Surrogate-model predictions

Fd-3m TiW(100) [bcc (100)]/Fm-3m CaS(100) junction
functional: ML-estimated r²SCAN+rVV10
remark: this method failed a lab check: work of separation
work of separation: 1.1 J/m²